According to ML-r²SCAN, Cu6Fe2VS8 (space group P-4m2) (at 300 K) has a phonon frequency at which cumulative κ_lat reaches 90% of the total of 61.6 cm^-1.
According to ML-r²SCAN, Ca2Nb3ZnCl3O9 (space group #64) (T/K = 300) has a phonon frequency at which cumulative κ_lat reaches 90% of the total of 307 cm^-1.